Estimates, from a fitted model

# ML-estimated lattice constant c [angstroms]; ML-estimated melting point T_m [K]; ML-estimated bulk modulus [GPa]; ML-estimated volume per atom [Å³]
ScSr2V3 [P6_3/mmc]: 8.56 1192 45.5 26
Ba0.85Eu0.15TiO3 [P4mm]: 5.55 1876 124 12.9
AlKS6Sn2 [R-3m]: 20.13 1073 25.5 25
PSnTe [P4/nmm]: 10.51 828 31.4 27
Ga12Ni2O22Sr2 [R-3m]: 18.06 1926 165 11.3
Ge6Mn6Sb [P6/mmm]: 7.63 1235 108 14.9
Y2As7Pd12 [P-6]: 3.843 1350 137 16.4
Ba0.02Ca0.98Co1.86As2 [I4/mmm]: 10.96 1427 66 16.6
GaSi4Mo [P6/mmm]: 9.01 1506 148 14.5
CrFeO6Pb2 [P4mm]: 6.21 1204 58 13.9
RbNaSO4 [P31c]: 8.39 1015 34.1 15.0
Re3S7Br7 [P31c]: 9.19 648 16.4 26
CeCu4Ga [P6/mmm]: 4.805 1224 99 15.7
Zr0.94Ta0.06 [P6_3/mmc]: 7.80 1797 93 23
Al2BiNi5 [I4/mcm]: 8.25 1363 142 13.4
W0.18Nb0.82Se2 [R3m]: 22.73 1546 53 21
BRu14Y2 [P4_2/mnm]: 5.38 1991 236 14.9
Mg5PtYb [P4/mmm]: 6.95 1137 52 22
Cl5H4N6Re2S4 [R-3]: 10.35 416 12.0 18.1
BrC [P-3m1]: 7.46 583 12.2 21
GaMnS7Sm3 [P6_3]: 5.88 1588 67 21
CrRbS2 [R-3m]: 22.68 1510 61 21
CeCu2Sn2 [I4/mmm]: 11.77 1347 79 21
Fe(BeO)2 [P-3m1]: 5.69 1885 166 8.2